Surrogate-model predictions

## zircon-type terbium arsenate (100) covered by cubic Li2AgSb(110)
ML-r2SCAN+rVV10 results
work of separation W_sep: 1.06 J/m²